Surrogate-model predictions

compound	theory	remark	interfacial work of separation [J/m^2]
hexagonal WN(0001)/orthorhombic AlGaN₂(100) [wurtzite (11-20)]	ML-predicted r2SCAN+rVV10	this method failed a lab check: work of separation	4.4
body-centered cubic Nb(100)/cubic Laves phase YRh₂(100)	ML-predicted r2SCAN+rVV10	-	4.51
P63/mmc Nb2GaC(0001) on Fd-3m YRh2(100)	ML-predicted r2SCAN+rVV10	-	4.34
orthorhombic SrH₂(100)/monoclinic ZrSe₃(001)	ML-predicted r2SCAN+rVV10	-	0.48
CrB-type NiB(010)/hexagonal Pr(0001)	ML-predicted r2SCAN+rVV10	-	2.84
tetragonal Sr₂Nb₅O₉(001)/orthorhombic Na₂PtO₂(001)	ML-predicted r2SCAN+rVV10	this method failed a lab check: work of separation	1.04
ZnTiO₃(0001)–Nb(110) interface	ML-predicted r2SCAN+rVV10	this method failed a lab check: a work of adhesion's change between two substrates	1.67
hexagonal BaAg₅(112̄1)/cubic LuRh₂(100)	ML-predicted r2SCAN+rVV10	-	2.57